Estimated by a model fitted to DFT

According to estimated HSE06, Sb on the Ge site paired with a Ge vacancy [-1] in Ge (diamond-cubic) has a migration barrier of 0.99 eV.